Properties predicted by machine learning for possibly hypothetical materials

[ML-r²SCAN] cubic PtNi2 (1 1 1) (Fd-3m): surface energy per unit area = 1.98 J/m^2
[ML-r2SCAN+rVV10] orthorhombic RuI3 (0 1 0) (Pmmn): surface energy per unit area = 0.14 J/m^2
[ML-r²SCAN] cubic Pd6ZnAl (1 0 0) (Fm-3m): surface energy per unit area = 1.55 J/m^2
[ML-r²SCAN] tetragonal TlCu4Ca3 (1 0 2) (P4/mmm): surface energy per unit area = 0.68 J/m^2